ML-r2SCAN predicts that Fe6Ir7In (R-3) has a density of states at the Fermi level of 0.528 per eV per atom.